ML-r²SCAN+rVV10 gives Sb(0001) bonded to Ti-terminated Ti3AlC2(0001) (remark: this method failed a lab check) a work of separation of 2.1 J/m².

ML-r²SCAN+rVV10 with HSE06 band edges predicts that fluorine substituting for tellurium (F_Te) in ordered Sn0.125Ge0.875Te in R3m (at the chemical potential limit most favorable to the defect) (remark: further charges may be stable) has a formation energy with Fermi level in mid gap of 1.6 eV.

ML-r²SCAN+rVV10 gives Ca3Ag2Sb3 in Cmcm a plasma frequency of 2.0 eV.

ML-hybrid DFT (HSE06) predicts that Cs2Se in Pn-3m has an estimated band gap of 2.6 eV.

ML-r²SCAN+U predicts that MgCoNi6O8 in P63/mmc has an electron effective mass of 2.6 m_e.

ML-r²SCAN with HSE06 band edges gives tin substituting for bismuth (Sn_Bi) in Ca2BiVO6 in Cmc21 (at the chemical potential limit most favorable to the defect) (remark: further charges may be stable) a formation energy with Fermi level in mid gap of 1.3 eV.

ML-r²SCAN+rVV10 predicts that the Nb4Cu2PdSe12 homobilayer (remark: this method failed a lab check) has a work of separation of 0.35 J/m².

ML-r²SCAN+rVV10 predicts that SrAgNbS4 in P21/m has a formation energy of -1.2 eV/atom.

ML-DFT (r2SCAN) gives CuIn3Si2 in Pca21 a bulk modulus of 65 GPa.

ML-HSE06 + SOC gives GaAs0.3125Sb0.6875/In0.5Ga0.5P on InP(001) (remark: this method failed a lab check) a hole barrier from the first layer into the second of 0.8 eV.

ML-DFT (r2SCAN) predicts that melt-quenched amorphous Ta-Al-O (cation ratio Ta:Al = 86:14) (remark: a learned potential made the glass) has a formation energy of -2.9 eV/atom.

ML-r²SCAN+rVV10 gives RbNdS2(10-14) (R-3m)/AlInAs2(100) (P-4m2) [zincblende (110)] (remark: this method failed a lab check) a work of separation of 0.6 J/m².